# Values estimated by a neural network for known or invented materials (not first-principles results)

* interface between Ni(111) and BaF<sub>2</sub>(110) (fluorite structure): ML-r2SCAN+rVV10 with HSE06 band edges electron injection barrier 3.72 eV
* interface between RuAl(110) and K-terminated KMgF<sub>3</sub>(001) (cubic perovskite structure): ML-r2SCAN+rVV10 with HSE06 band edges electron injection barrier 4.90 eV
* interface between Cr(110) and KBr(001) (rock salt structure): ML-r2SCAN+rVV10 with HSE06 band edges electron injection barrier 1.41 eV
* interface between Pd(001) and Hf-terminated SrHfO<sub>3</sub>(101) (orthorhombic perovskite structure): ML-r2SCAN+rVV10 with HSE06 band edges electron injection barrier 3.25 eV
* interface between K(110) and La<sub>2</sub>O<sub>3</sub>(0001) (A-type sesquioxide structure): ML-r2SCAN+rVV10 with HSE06 band edges electron injection barrier 0.78 eV
* interface between CoAl(110) and YTaO<sub>4</sub>(−111) (M′-fergusonite structure): ML-r2SCAN+rVV10 with HSE06 band edges electron injection barrier 1.72 eV
* interface between Pb(111) and LaInO<sub>3</sub>(010) (orthorhombic perovskite structure): ML-r2SCAN+rVV10 with HSE06 band edges electron injection barrier 1.61 eV
* interface between RuAl(110) and TiO2-terminated SrTiO<sub>3</sub>(001) (cubic perovskite structure): ML-r2SCAN+rVV10 with HSE06 band edges electron injection barrier 0.33 eV
* Nb(110) on V2O5(001) (shcherbinaite structure): ML-r2SCAN+rVV10 with HSE06 band edges electron injection barrier 0.35 eV
* interface between Rh(001) and LiGaO<sub>2</sub>(100) (β-NaFeO2 structure): ML-r2SCAN+rVV10 with HSE06 band edges electron injection barrier 1.98 eV
* interface between Rh(001) and MgO(110) (rock salt structure): ML-r2SCAN+rVV10 with HSE06 band edges electron injection barrier 3.37 eV
* K(110) on LaPO4(010) (monazite structure): ML-r2SCAN+rVV10 with HSE06 band edges electron injection barrier 1.87 eV
* interface between Al(111) and BaO(110) (rock salt structure): ML-r2SCAN+rVV10 with HSE06 band edges electron injection barrier 0.07 eV
* interface between In(101) and LaPO<sub>4</sub>(001) (monazite structure): ML-r2SCAN+rVV10 with HSE06 band edges electron injection barrier 2.82 eV
* Ni(111) on SrO-ended SrTiO3(001) (cubic perovskite structure): ML-r2SCAN+rVV10 with HSE06 band edges electron injection barrier 0.99 eV
* interface between TiN(001) and La<sub>2</sub>SiO<sub>5</sub>(100) (X1 oxyorthosilicate structure): ML-r2SCAN+rVV10 with HSE06 band edges electron injection barrier 1.78 eV
* interface between Pt(001) and Li<sub>2</sub>SiO<sub>3</sub>(100) (lithium metasilicate structure): ML-r2SCAN+rVV10 with HSE06 band edges electron injection barrier 3.98 eV
* interface between Au(111) and PbO(001) (litharge structure): ML-r2SCAN+rVV10 with HSE06 band edges electron injection barrier 1.05 eV
* interface between NiAl(110) and NaCl(001) (rock salt structure): ML-r2SCAN+rVV10 with HSE06 band edges electron injection barrier 3.65 eV
* interface between Pt<sub>3</sub>Sn(111) and K-terminated KMgF<sub>3</sub>(001) (cubic perovskite structure): ML-r2SCAN+rVV10 with HSE06 band edges electron injection barrier 5.56 eV
* interface between Tl(0001) and Bi<sub>2</sub>O<sub>3</sub>(−101) (bismite structure): ML-r2SCAN+rVV10 with HSE06 band edges electron injection barrier 1.25 eV
* interface between Hf(0001) and CeO<sub>2</sub>(110) (fluorite structure): ML-r2SCAN+rVV10 with HSE06 band edges electron injection barrier 0.54 eV
* CuAu(101) on CaO(001) (rock salt structure): ML-r2SCAN+rVV10 with HSE06 band edges electron injection barrier 3.16 eV
* interface between Au(111) and La-terminated La<sub>2</sub>SiO<sub>5</sub>(010) (X1 oxyorthosilicate structure): ML-r2SCAN+rVV10 with HSE06 band edges electron injection barrier 3.36 eV
* interface between CuZn(110) and LiGaO<sub>2</sub>(010) (β-NaFeO2 structure): ML-r2SCAN+rVV10 with HSE06 band edges electron injection barrier 1.66 eV
* interface between Pt<sub>3</sub>Sn(111) and Ta<sub>2</sub>O<sub>5</sub>(100) (B-type pentoxide structure): ML-r2SCAN+rVV10 with HSE06 band edges electron injection barrier 0.97 eV
* interface between Sb(0001) and CaWO<sub>4</sub>(112) (scheelite structure): ML-r2SCAN+rVV10 with HSE06 band edges electron injection barrier 1.41 eV
* interface between Ag(001) and Li-terminated LiAlO<sub>2</sub>(101) (γ-LiAlO2 structure): ML-r2SCAN+rVV10 with HSE06 band edges electron injection barrier 2.90 eV
* TiAl(101) on ZnF2(100) (rutile structure): ML-r2SCAN+rVV10 with HSE06 band edges electron injection barrier 1.12 eV
* interface between W(110) and Ti-terminated PbTiO<sub>3</sub>(100) (tetragonal perovskite structure): ML-r2SCAN+rVV10 with HSE06 band edges electron injection barrier 0.41 eV
* interface between Hf(0001) and K-terminated KMgF<sub>3</sub>(001) (cubic perovskite structure): ML-r2SCAN+rVV10 with HSE06 band edges electron injection barrier 2.93 eV
* interface between Al(001) and LaAlO<sub>3</sub>(10−10) (rhombohedral perovskite structure): ML-r2SCAN+rVV10 with HSE06 band edges electron injection barrier 1.31 eV